Estimated by a model fitted to DFT

SiC, S_Si–V_Si pair in charge state +2, 3C | estimated r2SCAN | migration barrier: 6.28 eV
diamond cubic Si (space group Fd-3m), Pd_Si-C_i complex | ML-predicted HSE06 | equilibrium binding energy at the conduction band's bottom: 1.58 eV
CaF2 (space group Fm-3m), 0 state of vacancy-mediated Te_F (V_F partner), fluorite-type | ML-r2SCAN | activation energy for migration: 2.34 eV
GaN (space group P63mc), cadmium migration by the interstitial mechanism, wurtzite, charge 0 | ML-predicted r2SCAN | hopping barrier for long-range diffusion: 0.76 eV